| formula | space group | system | functional | remark | result |
|---|---|---|---|---|---|
| Y2Pd3 | Cmcm | (023) surface | ML-r2SCAN | - | work function 3.49 eV |
| interface of InxGa1−xSb (x = 0.1875) with InxAl1−xAs (x = 0.625) (substrate: AlSb(001)) | - | - | ML-HSE06 + spin-orbit coupling | this method failed a lab check | barrier height for holes going from In0.1875Ga0.8125Sb to In0.625Al0.375As 0.62 eV |
| TaNa2RbP8 | No. 126 | - | ML-r2SCAN+rVV10 | - | conduction-band effective mass 1.58 mₑ |
| spinel Co2ZnO4 | - | Zn hopping between interstitial positions, ion charge: 2, path: the easiest | ML-r2SCAN on a learned potential's paths | - | Em 0.31 eV |